| Formula | Space group | Method | Result |
|---|---|---|---|
| Sc2MoO6 | P42/mnm | ML-r²SCAN, quasi-harmonic to first order | average linear CTE at 300 K (r2SCAN) 6.0 ×10⁻⁶ K⁻¹ |
| LaO3 | Aea2 | ML-r²SCAN, quasi-harmonic to first order | average linear CTE at 300 K (r2SCAN) 9.8 ×10⁻⁶ K⁻¹ |
| Mg2Nb3Ni2 | P63/mmc | ML-r2SCAN | orientation-averaged linear expansion coefficient α(300 K) 9.7 ×10⁻⁶ K⁻¹ |
| SrNbVO6 | P21212 | ML-r2SCAN | orientation-averaged linear expansion coefficient α(300 K) 10.2 ×10⁻⁶ K⁻¹ |
| NbON (niobium oxynitride) | P21/c | ML-r²SCAN, quasi-harmonic to first order | average linear CTE at 300 K (r2SCAN) 5.2 ×10⁻⁶ K⁻¹ |
| Nb6NiAl | Pm-3 | ML-r²SCAN, quasi-harmonic to first order | average linear CTE at 300 K (r2SCAN) 7.2 ×10⁻⁶ K⁻¹ |
| Zn3BeSe4 | R3m | ML-r²SCAN+rVV10, quasi-harmonic to first order | average linear CTE at 300 K (r2SCAN) 7.6 ×10⁻⁶ K⁻¹ |
| LaNiCo | Pnma | ML-r²SCAN, quasi-harmonic to first order | average linear CTE at 300 K (r2SCAN) 14.3 ×10⁻⁶ K⁻¹ |
| ZnRh3P2 | C2/m | ML-r²SCAN, quasi-harmonic to first order | average linear CTE at 300 K (r2SCAN) 10.2 ×10⁻⁶ K⁻¹ |
| SiH20C19 | Pnna | ML-r2SCAN | orientation-averaged linear expansion coefficient α(300 K) 27.2 ×10⁻⁶ K⁻¹ |
| VAl | Pm-3m | ML-r²SCAN, quasi-harmonic to first order | average linear CTE at 300 K (r2SCAN) 10.2 ×10⁻⁶ K⁻¹ |
| Ti4OPa3 | Pm-3m | ML-r2SCAN | orientation-averaged linear expansion coefficient α(300 K) 7.8 ×10⁻⁶ K⁻¹ |
| C2HCuN4O2 | Pmma | ML-r2SCAN | orientation-averaged linear expansion coefficient α(300 K) 20.4 ×10⁻⁶ K⁻¹ |
| SmWN3 | Pna21 | ML-r2SCAN | orientation-averaged linear expansion coefficient α(300 K) 7.1 ×10⁻⁶ K⁻¹ |
| Rb4HfBi3O12 | Cc | ML-r²SCAN, quasi-harmonic to first order | average linear CTE at 300 K (r2SCAN) 11.5 ×10⁻⁶ K⁻¹ |
| full-Heusler Fe2CrSi | - | ML-r²SCAN, quasi-harmonic to first order | average linear CTE at 300 K (r2SCAN) 7.6 ×10⁻⁶ K⁻¹ |